ML estimates for materials that may not exist.

With ML-r²SCAN+rVV10, we obtain for LaY₂Te₃ (Immm) a reflectivity at the dip of 10.7 %.